According to ML-r2SCAN+rVV10, a neutral missing Cl atom in double perovskite Cs2AgAuCl6 (I4/mmm) (chlorine-rich environment) has a change of net moment of 1.03 μB. According to ML-r2SCAN, a neutral missing Ni atom in NaNi9In2 (R-3m) (nickel-rich environment) has a change of net moment of -0.43 μB. According to ML-r2SCAN, a neutral missing vanadium atom in Zr15CuV4 (P4/mmm) (vanadium-rich environment) has a change of net moment of 2.42 μB. At the ML-r2SCAN+rVV10 level, a neutral missing Te atom in HgBe7Te8 (Pm) (tellurium-rich environment) shows a change of net moment of 0.01 μB. At the ML-r2SCAN+rVV10 level, a neutral missing Si atom in YSiS3 (R-3) (silicon-rich environment) shows a change of net moment of 0.01 μB. At the ML-r2SCAN+rVV10 level, a neutral missing Mn atom in MnTe (I-4) (manganese-rich environment) shows a change of net moment of 3.84 μB. At the ML-r2SCAN level, a neutral missing Si atom in Sr3Si2La6O16 (P-1) (silicon-rich environment) shows a change of net moment of 0.03 μB. According to ML-r2SCAN, a neutral missing Pt atom in Ca2PtGe2 (P4/mbm) (platinum-rich environment) has a change of net moment of 0.00 μB. At the ML-r2SCAN level, a neutral Ga vacancy in HgGaSbS (R3m) (Ga-rich) shows a change of net moment of 0.01 μB. At the ML-r2SCAN level, a neutral missing In atom in Li2InBSe4 (I-4) (indium-rich environment) shows a change of net moment of 1.13 μB. According to ML-r2SCAN, a neutral missing F atom in Cs2Sb2OF10 (P2/c) (fluorine-rich environment) has a change of net moment of 1.02 μB. According to ML-r2SCAN, a neutral missing Ge atom in Zn2GeO4 (Imma) (germanium-rich environment) has a change of net moment of 1.45 μB. At the ML-r2SCAN level, a neutral missing O atom in SrSiO3 (P212121) (oxygen-rich environment) shows a change of net moment of 0.00 μB. According to ML-r2SCAN, a neutral missing Sr atom in SrTiV2O8 (P-3m1) (strontium-rich environment) has a change of net moment of 0.01 μB. According to ML-r2SCAN, a neutral Y vacancy in YRu2 (Fd-3m) (Y-rich) has a change of net moment of -0.01 μB. At the ML-r2SCAN level, a neutral Y vacancy in Y2Ru3Si (R-3m) (Y-rich) shows a change of net moment of -0.01 μB.